ML-r2SCAN+rVV10 predicts that non-crystalline 94.2ZrO2-5.8P2O5 (mol%) (remark: a learned potential made the glass) has an E of 125 GPa.